monoclinic GaTaO$_{4}$ (gallium tantalate) (space group P2/c, no. 13), H interstitial; an ML model of the study of a defect (r2SCAN, against HSE06's band edges) (remark: further charges may be stable); defect formation energy E$_{f}$ (E$_{F}$ at midgap, most favorable chemical potentials) 0.15 eV
orthorhombic GaNb$_{3}$O$_{9}$ (gallium niobium oxide) (space group Pmc2$_{1}$, no. 26), S interstitial; an ML model of the study of a defect (r2SCAN, against HSE06's band edges) (remark: further charges may be stable); defect formation energy E$_{f}$ (E$_{F}$ at midgap, most favorable chemical potentials) -0.85 eV